orthorhombic InScN2 in Pmc21, #26, paired Sc-on-In and In-on-Sc antisites, charge: 0 / ML-r2SCAN meta-GGA / energy to exchange two nearby atoms: 0.2 eV
film of fcc Al(111) on tetragonal Bi2O2Se(103) / ML-r²SCAN+rVV10 (remark: this method failed a lab check) / work of separation: 1.2 J/m²
Cu(001) on LaPO4(001) (monazite structure) / ML-r²SCAN+rVV10 (remark: this method failed a lab check) / work of separation: 0.8 J/m²
triclinic Ag2F5 in P-1, #2 / ML-r2SCAN meta-GGA / mean electron mass: 1.8 m_e
orthorhombic OsRu2(105) surface in Immm, #71 / ML-r2SCAN meta-GGA / adsorption energy of OOH by r2SCAN: 2.8 eV
In(101) deposited on MgTiO3(10−14) / ML-r²SCAN+rVV10 (remark: this method failed a lab check) / work of separation: 0.5 J/m²
trigonal Rb12Be3Si6As8 in P3m1, #156, 300 K / ML-r²SCAN+rVV10 / isotopically pure lattice thermal conductivity: 0.7 W/(m K)
P21/m MoTe2(001) on Fm-3m AgBr(100) / ML-r²SCAN+rVV10 with HSE06 band edges (remark: this method failed a lab check) / electron barrier: 1.3 eV
monoclinic CrNi6Pt2 in C2/m, #12 / ML-r2SCAN meta-GGA / plasma frequency: 3.7 eV
orthorhombic Ca5YZn3 in Cmcm, #63 / ML-r2SCAN meta-GGA / bulk modulus: 29 GPa
triclinic Ta7O8(100) surface in P-1, #2 / ML-r2SCAN meta-GGA / surface energy: 1.5 J/m2
cubic AgNa5S8 in F-43m, #216 / ML-r2SCAN meta-GGA / mean lattice thermal conductivity with one isotope of each element at 300 K by the Boltzmann equation in r2SCAN: 1.0 W/(m K)
hexagonal Li8CoO6 in P63cm, #185 / ML-r²SCAN+U+rVV10 / bulk modulus: 81 GPa
MnNi3 on SiGe(001) / ML-r²SCAN with HSE06 band edges (remark: this method failed a lab check) / electron barrier: 0.7 eV
cubic KCr2As2S4 in Pm-3, #200 / ML-r2SCAN meta-GGA / estimated band gap: 0.0 eV
triclinic Cu2Mo6Pb3O26 in P-1, #2 / ML-r²SCAN+U (remark: without LO-TO splitting) / top optical phonon: 959 cm-1
trigonal Ti2Pd4Zn3 in P-3m1, #164 / ML-r2SCAN meta-GGA / plasma frequency: 3.1 eV
orthorhombic CaTiO3(010) deposited on tetragonal AlInP2(001) [zincblende (100)] / ML-r²SCAN+rVV10 with HSE06 band edges / valence offset (film less substrate): -2.1 eV
hexagonal DyTa7O19 in P6322, #182 / ML-r2SCAN meta-GGA / static permittivity: 42
tetragonal Gd3Mg2Si3O11N(110) surface in I-4, #82, from the bulk band edges / ML-HSE06 hybrid DFT / ionization energy: 5.7 eV
tetragonal Zn5Pt4P4 in I4/m, #87 / ML-r2SCAN meta-GGA / plasma frequency: 3.5 eV
Ba3PH19C28O13 in P-1 / ML-r²SCAN+rVV10 / mean electron mass: 9 m_e
Al2Te2S in Imm2, (001) surface, from the bulk band edges / ML-HSE06 hybrid DFT / ionization energy: 6.9 eV
MgSe/GaSb interface, (001) orientation, at the in-plane lattice constant of GaSb / ML-HSE06 + SOC (remark: this method failed a lab check) / electron barrier from the first layer into the second: -0.3 eV
Li4GeS4 in Pnma / ML-r2SCAN meta-GGA / static permittivity: 9
triclinic Li3GaAs2 in P-1, #2, substitutional Ge on the As site (Ge_As), under the most favorable growth conditions for the defect / ML-r²SCAN+rVV10 with HSE06 band edges (remark: further charges may be stable) / formation energy with Fermi level in mid gap: 0.6 eV
amorphous Ta58Te20Al14Mg8 oxide / ML-r2SCAN meta-GGA (remark: a learned potential made the glass) / static dielectric constant: 16
Sb in R-3m, dilute Te solute / ML-r²SCAN+rVV10 / heat of solution from its element: 0.0 eV
Ca5CdIn4 in P4/mmm / ML-r2SCAN meta-GGA / plasma frequency: 5.7 eV
amorphous CuTaZr (atomic ratio Cu:Ta:Zr = 74:23:3) / ML-r2SCAN meta-GGA (remark: a learned potential made the glass) / density: 11.2 g/cm³
YAlO3/KSbO3 interface, (001) orientation, at the in-plane lattice constant of CaTiO3 / an ML model of a dielectric-dependent hybrid + SOC (remark: this method failed a lab check) / hole barrier from the first layer into the second: 0.4 eV
hexagonal TaRhPd in P-6m2, #187 / ML-r2SCAN meta-GGA / estimated band gap: 0.0 eV